## calcium titanate (100)–lithium(110) interface
ML-r2SCAN+rVV10 results
remark: this method failed a lab check
work of separation: 1.5 J/m²

## Au(001) on WO2(100) (tugarinovite structure)
ML-r2SCAN+rVV10 results
remark: this method failed a lab check
work of separation: 1.3 J/m²

## Ta-terminated tungsten carbide-structured tantalum nitride (10−12)–zirconium(0001) interface
ML-r2SCAN+rVV10 results
remark: this method failed a lab check
work of separation: 4.0 J/m²

## molybdenum disilicide (101)–platinum(111) interface
ML-r2SCAN+rVV10 results
remark: this method failed a lab check
work of separation: 4.5 J/m²

## barium oxide (110)–lead(111) interface
ML-r2SCAN+rVV10 results
remark: this method failed a lab check
work of separation: 0.8 J/m²

## strontium orthotitanate (001)–aluminum(111) interface
ML-r2SCAN+rVV10 results
remark: this method failed a lab check
work of separation: 1.1 J/m²

## molybdenum trioxide (100)–titanium nitride (001) interface
ML-r2SCAN+rVV10 results
remark: this method failed a lab check
work of separation: 1.5 J/m²

## lithium niobate (11−20)–gold(111) interface
ML-r2SCAN+rVV10 results
remark: this method failed a lab check
work of separation: 0.6 J/m²

## dinickel silicide (100)–titanium aluminide (101) interface
ML-r2SCAN+rVV10 results
remark: this method failed a lab check
work of separation: 3.9 J/m²

## rhenium trioxide (110)–strontium(111) interface
ML-r2SCAN+rVV10 results
remark: this method failed a lab check
work of separation: 3.4 J/m²

## titanium monoboride (210)–gold(001) interface
ML-r2SCAN+rVV10 results
remark: this method failed a lab check
work of separation: 3.3 J/m²

## Cu3Au(111) on LiGaO2(010) (β-NaFeO2 structure)
ML-r2SCAN+rVV10 results
remark: this method failed a lab check
work of separation: 1.2 J/m²

## zirconium monosilicide (210)–rhodium(111) interface
ML-r2SCAN+rVV10 results
remark: this method failed a lab check
work of separation: 4.6 J/m²

## SrO-terminated strontium titanate (001)–barium(110) interface
ML-r2SCAN+rVV10 results
remark: this method failed a lab check
work of separation: 1.0 J/m²

## WC-terminated ditungsten carbide (110)–lead(001) interface
ML-r2SCAN+rVV10 results
remark: this method failed a lab check
work of separation: 1.9 J/m²

## tin monoxide (001)–chromium(110) interface
ML-r2SCAN+rVV10 results
remark: this method failed a lab check
work of separation: 1.6 J/m²

## Ag(001) on SiC(10−10) (4H structure)
ML-r2SCAN+rVV10 results
remark: this method failed a lab check
work of separation: 2.1 J/m²

## rhenium trioxide (110)–cobalt(0001) interface
ML-r2SCAN+rVV10 results
remark: this method failed a lab check
work of separation: 1.4 J/m²

## B-terminated niobium diboride (0001)–palladium(111) interface
ML-r2SCAN+rVV10 results
remark: this method failed a lab check
work of separation: 4.0 J/m²

## tantalum pentoxide (110)–ruthenium aluminide (110) interface
ML-r2SCAN+rVV10 results
remark: this method failed a lab check
work of separation: 1.3 J/m²

## lanthanum oxide (0001)–calcium(001) interface
ML-r2SCAN+rVV10 results
remark: this method failed a lab check
work of separation: 0.8 J/m²

## Y(0001) on WC-ended W2C(110) (ζ-Fe2N structure)
ML-r2SCAN+rVV10 results
remark: this method failed a lab check
work of separation: 3.9 J/m²

## molybdenum mononitride (0001)–antimony(0001) interface
ML-r2SCAN+rVV10 results
remark: this method failed a lab check
work of separation: 0.9 J/m²

## zinc tungstate (010)–zirconium(0001) interface
ML-r2SCAN+rVV10 results
remark: this method failed a lab check
work of separation: 2.8 J/m²

## zirconium silicate (100)–sodium(110) interface
ML-r2SCAN+rVV10 results
remark: this method failed a lab check
work of separation: 0.7 J/m²

## zirconium monosilicide (210)–nickel(111) interface
ML-r2SCAN+rVV10 results
remark: this method failed a lab check
work of separation: 3.8 J/m²

## nickel germanide (210)–copper(001) interface
ML-r2SCAN+rVV10 results
remark: this method failed a lab check
work of separation: 2.6 J/m²

## B-terminated magnesium diboride (0001)–scandium(0001) interface
ML-r2SCAN+rVV10 results
remark: this method failed a lab check
work of separation: 6.0 J/m²

## B-terminated ditantalum boride (001)–beryllium(0001) interface
ML-r2SCAN+rVV10 results
remark: this method failed a lab check
work of separation: 3.9 J/m²

## CuPd(110) on TaN-ended TaN(10−11) (tungsten carbide structure)
ML-r2SCAN+rVV10 results
remark: this method failed a lab check
work of separation: 3.3 J/m²

## niobium pentoxide (110)–barium(110) interface
ML-r2SCAN+rVV10 results
remark: this method failed a lab check
work of separation: 2.2 J/m²

## Zr-terminated zirconium diboride (0001)–palladium(001) interface
ML-r2SCAN+rVV10 results
remark: this method failed a lab check
work of separation: 5.6 J/m²